Properties predicted by machine learning

1. BaSrLuAsO6 (space group P2_1, monoclinic), temperature: 300: ML-r²SCAN Tr(κ_L)/3 of the isotopically pure material at 300 K (BTE, r2SCAN functional) 2.6 W/m·K
2. Fe2ScSbO6 (space group P21/c), temperature: 300: ML-r²SCAN Tr(κ_L)/3 of the isotopically pure material at 300 K (BTE, r2SCAN functional) 5 W/m·K
3. Zn2GeO4 (space group Cmmm, orthorhombic): ML-r²SCAN Tr(κ_L)/3 of the isotopically pure material at 300 K (BTE, r2SCAN functional) 11 W/m·K
4. RbNaZnSiTe4 (space group C2/c), temperature: 300: ML-r²SCAN Tr(κ_L)/3 of the isotopically pure material at 300 K (BTE, r2SCAN functional) 0.3 W/m·K
5. Ag2CuTaTe4 (space group P-42m, tetragonal): ML-r²SCAN Tr(κ_L)/3 of the isotopically pure material at 300 K (BTE, r2SCAN functional) 2.7 W/m·K
6. Sr3Ca2Sn5Te3Se2O5 (space group Pnma, orthorhombic), at 300 kelvin: ML-r2SCAN+rVV10 isotope-pure lattice thermal conductivity (LTC) 1.1 W/m·K
7. NaTaO3 (space group Pnma, orthorhombic): ML-r²SCAN Tr(κ_L)/3 of the isotopically pure material at 300 K (BTE, r2SCAN functional) 4 W/m·K
8. CdAl4As4Se (space group R3m, rhombohedral): ML-r²SCAN Tr(κ_L)/3 of the isotopically pure material at 300 K (BTE, r2SCAN functional) 16 W/m·K
9. Ba2(CN2)F2 (space group P-3m1), at 300 K: ML-r²SCAN isotope-pure lattice thermal conductivity (LTC) 2.7 W/m·K
10. C7H7NO6Zn (space group C2/c, monoclinic), at 300 kelvin: ML-r²SCAN isotope-pure lattice thermal conductivity (LTC) 2.1 W/m·K
11. LiCaI3 (space group R-3, rhombohedral), at 300 kelvin: ML-r2SCAN+rVV10 isotope-pure lattice thermal conductivity (LTC) 0.7 W/m·K
12. Ca3Zr2TiO9 (space group P-1, triclinic), at 300 kelvin: ML-r²SCAN isotope-pure lattice thermal conductivity (LTC) 3 W/m·K